Values estimated by a neural network for possibly hypothetical materials (not first-principles results):

ML-r2SCAN run on Mn14Ge15Se35S [P21] (remark: without LO-TO splitting) finished: top zone-centre optical mode = 287 1/cm
ML-r2SCAN with HSE06's shift run on amorphous Si56Cu36Mg8 oxide (remark: a learned potential made the glass; this method failed a lab check) finished: estimated Eg (Tauc) = 4.38 eV
ML-r2SCAN run on CaSi2O5 [Pbam] finished: average linear thermal expansivity at T = 300 K = 6.6 ppm/K
ML-r2SCAN with hybrid band edges run on amorphous In2Hf2O7 on top of GaN (remark: a learned potential made the glass; this method failed a lab check) finished: electron injection barrier = -0.20 eV
ML-r2SCAN run on largely disordered CaY on amorphous ZrO2, with 7 O/nm² at the interface (remark: a learned potential made the glass) finished: unrelaxed interfacial separation energy per unit area = 4.05 J/m^2
ML-r2SCAN run on non-crystalline La2O3–SiO2–MgO (38.9 mol% La2O3, 37.5 mol% SiO2, 23.6 mol% MgO) (remark: a learned potential made the glass) finished: energy of formation (E_form) = -3.40 eV per atom
ML-r2SCAN run on non-crystalline Si0.75Ti0.25O1.71N0.19 (remark: a learned potential made the glass) finished: energy of formation (E_form) = -2.72 eV per atom
ML-r2SCAN+rVV10 run on non-crystalline Te96As4 (remark: a learned potential made the glass) finished: density = 5.74 g/cc
ML-r2SCAN+rVV10 with HSE06 band edges run on P3121 AlPO4(0001) on R-3m Bi2Te3(0001) finished: valence band offset ΔEv (positive if lower in Bi2Te3) = -2.93 eV
ML-r2SCAN+rVV10 with HSE06 band edges run on monolayer SnSe2 on RhTe2 (remark: this method failed a lab check) finished: n-SBH = 0.17 eV
ML-DD-RSH-CAM run on Bi2TeS2 [R3m], F at the Te position (F_{Te}) (remark: further charges may be stable) finished: (+/0) level relative to the valence band maximum = 1.13 eV
ML-r2SCAN run on SrCdOS [P63mc] (remark: without LO-TO splitting) finished: top zone-centre optical mode = 527 1/cm
ML-HSE06 on a learned potential's paths run on Ga7Zn14Lu7Sb2O40 [C2/m], Zn diffusion via vacancies, ion charge: 2, path: the easiest finished: diffusion barrier = 1.21 eV
an ML model of a learned potential run on non-crystalline Si0.71Sr0.29O0.93N0.52 finished: density = 3.26 g/cc
ML-r2SCAN+rVV10 run on In2AlC3F9 [I-42d] finished: average electron effective mass = 1.88 m0
ML-r2SCAN+rVV10 with HSE06 band edges run on monolayer α-In2Se3 (octahedral In down) on As(01-12) (remark: this method failed a lab check) finished: n-SBH = -0.33 eV
ML-r2SCAN run on Mg5Li2Sb4 [I-42m] finished: estimated energy gap = 1.40 eV
ML-r2SCAN+rVV10 run on non-crystalline Te60Ga19Se13Ge8 (remark: a learned potential made the glass) finished: Young's modulus E = 22.6 GPa
ML-RPBE run on Mn2Si [I4/mcm], (001) surface finished: surface energy γ = 1.64 J/m^2
ML-r2SCAN+rVV10 run on C18H14F4I2N2S2 [P-1] finished: modulus of rigidity = 4.9 GPa
ML-DD-RSH-CAM run on barium tin oxide (BaSnO3) [Pm-3m], H interstitial defect (H_{i}) (remark: further charges may be stable) finished: (+/0) level relative to the valence band maximum = 3.67 eV
ML-r2SCAN+rVV10 run on Sn3GeAs2Rh6 [P21/c], (010) surface finished: work function φ = 4.69 eV
ML-r2SCAN and HSE06 run on Ba2NdRuO6 [C2/m] finished: static εr = 26.8
ML-r2SCAN run on Ag6AuSn [Pmm2] finished: formation enthalpy = -0.01 eV per atom
ML-r2SCAN run on titanium selenide Ti10Se7 [I4mm] finished: formation enthalpy = -1.08 eV per atom
ML-r2SCAN run on LuTc on amorphous Al2O3 (remark: a learned potential made the glass; this method failed a lab check) finished: EWF = 3.45 eV
ML-r2SCAN run on Mn-Pd-Ir compound MnPdIr [P-62m] finished: modulus of rigidity = 83 GPa
ML-r2SCAN+rVV10 run on Cd (0001)/YSi (010) stack (remark: this method failed a lab check) finished: work of separation = 1.50 J/m^2
ML-r2SCAN run on W in the Al matrix (T = 700 K) finished: grain boundary segregation free energy = -0.35 eV
ML-r2SCAN+rVV10 run on P63/mmc Ti(0001) on Fm-3m LiI(110), fit 4 (remark: this method failed a lab check) finished: work of separation = 0.97 J/m^2
ML-r2SCAN+rVV10 run on 1T-TaS2/1L phosphorene finished: unrelaxed separation energy per unit area = 0.31 J/m^2
ML-r2SCAN+rVV10 with HSE06 band edges run on tetragonal Cu2CdGeTe4 (110)/rhombohedral TlBiS2 (10-11) heterostructure, lattice match 2 finished: valence band offset ΔEv (positive if lower in TlBiS2) = 0.16 eV